Surrogate-model predictions

crystal & functional & remark & result \\
\hline
Cu2GeS3(010) [Cc] on CaCd2Sb2(0001) [P-3m1] & estimated r2SCAN+rVV10 & - & work of separation per unit area 0.6 J/m2 \\
P4/mcc NbTe4(111) on P-3m1 SnS2(0001) & estimated r2SCAN+rVV10 & this method failed a lab check: work of separation & work of separation per unit area 0.19 J/m2 \\
Ru(0001)/MgWO4(−111) interface & estimated r2SCAN+rVV10 & this method failed a lab check: a work of adhesion's change between two substrates & interface separation energy 1.28 J/m2 \\
Fdd2 Y3Ge5(010) on P42/mnm MoO2(100) & estimated r2SCAN+rVV10 & - & work of separation per unit area 1.82 J/m2 \\
Ti3Al(0001) [P63/mmc] on ZnSe(110) [F-43m] & estimated r2SCAN+rVV10 & this method failed a lab check: work of separation & work of separation per unit area 2.06 J/m2 \\
Ca(110) [Fm-3m] on Ba3P2O8(0001) [R-3m] & estimated r2SCAN+rVV10 & this method failed a lab check: work of separation & work of separation per unit area 0.6 J/m2 \\
IrO2(100) [P42/mnm] on MoTe2(001) [P21/m] & estimated r2SCAN+rVV10 & - & work of separation per unit area 0.52 J/m2 \\
P6322 Ni3N(0001) on Fddd TiGe2(010) & estimated r2SCAN+rVV10 & - & work of separation per unit area 3.49 J/m2 \\
Ba(110) on HfN(001) (rock salt structure) & estimated r2SCAN+rVV10 & this method has passed no lab check, and failed one on pairs that react & interface separation energy 1.05 J/m2 \\
Ca4Bi2O(001) [I4/mmm] on Sr2NI(0001) [R-3m] & estimated r2SCAN+rVV10 & - & work of separation per unit area 0.23 J/m2 \\
AlN(10-10) [P63mc] on Ca4P2O(001) [I4/mmm] & estimated r2SCAN+rVV10 & - & work of separation per unit area 1.16 J/m2 \\
Y3Ge4(001) [Cmcm] on CaBr2(010) [Pnnm] & estimated r2SCAN+rVV10 & this method failed a lab check: work of separation & work of separation per unit area 0.59 J/m2 \\
PtIn2(111) [Fm-3m] on Nb2GaC(0001) [P63/mmc] & estimated r2SCAN+rVV10 & - & work of separation per unit area 3 J/m2 \\
In(110) [I4/mmm] on NbSi2(10-10) [P6222] & estimated r2SCAN+rVV10 & - & work of separation per unit area 2.03 J/m2 \\
F-43m GaN(110) on I-42d ZnSiAs2(110) & estimated r2SCAN+rVV10 & - & work of separation per unit area 1.09 J/m2 \\
Rh(110) [Fm-3m] on LaN(100) [Fm-3m] & estimated r2SCAN+rVV10 & this method failed a lab check: work of separation & work of separation per unit area 3.19 J/m2 \\
V3B4(001) [Immm] on PtGe2(110) [Pnnm] & estimated r2SCAN+rVV10 & - & work of separation per unit area 3.58 J/m2 \\
Pd(110) [Fm-3m] on ZnSe(110) [F-43m] & estimated r2SCAN+rVV10 & this method failed a lab check: work of separation & work of separation per unit area 1.98 J/m2 \\
Co2B(110) [I4/mcm] on TiSi2(001) [Fddd] & estimated r2SCAN+rVV10 & - & work of separation per unit area 4.68 J/m2 \\
HoS(100) [Fm-3m] on TmTl(100) [Pm-3m] & estimated r2SCAN+rVV10 & - & work of separation per unit area 1.91 J/m2 \\
NaYS2(0001) [R-3m] on MgAl2C2(0001) [P-3m1] & estimated r2SCAN+rVV10 & - & work of separation per unit area 0.3 J/m2 \\
Y2C3(100) [I-43d] on Au(100) [Fm-3m] & estimated r2SCAN+rVV10 & - & work of separation per unit area 2.48 J/m2 \\
LaPt2(100) [Fd-3m] on YRh2(100) [Fd-3m] & estimated r2SCAN+rVV10 & - & work of separation per unit area 4.3 J/m2 \\
LuPd(110) [Pm-3m] on SrSn(010) [Cmcm] & estimated r2SCAN+rVV10 & - & work of separation per unit area 1.08 J/m2 \\
P6/mmm HfB2(10-11) on Pm-3m NbRh3(110) & estimated r2SCAN+rVV10 & - & work of separation per unit area 4.51 J/m2 \\
R-3m MoB2(10-14) on P63/mmc RhTe(10-10) & estimated r2SCAN+rVV10 & - & work of separation per unit area 1.68 J/m2 \\
Fm-3m TbTe(100) on P63mc BeO(10-10) & estimated r2SCAN+rVV10 & this method failed a lab check: work of separation & work of separation per unit area 0.72 J/m2 \\
ZnGa2O4(100) [Fd-3m] on Cu2CdGeSe4(001) [I-42m] & estimated r2SCAN+rVV10 & - & work of separation per unit area 0.96 J/m2 \\
Cu3Au(111) [Pm-3m] on BaTe3(101) [P-421m] & estimated r2SCAN+rVV10 & this method failed a lab check: work of separation & work of separation per unit area 1.24 J/m2 \\
LiZn(110) [Fd-3m] on Cu(111) [Fm-3m] & estimated r2SCAN+rVV10 & - & work of separation per unit area 2.71 J/m2 \\
Ti2O(10-10) [P-3m1] on Co2MnSi(211) [Fm-3m] & estimated r2SCAN+rVV10 & - & work of separation per unit area 4.3 J/m2 \\
MgCu2(110) [Fd-3m] on Mo5Si3(110) [I4/mcm] & estimated r2SCAN+rVV10 & - & work of separation per unit area 3.49 J/m2 \\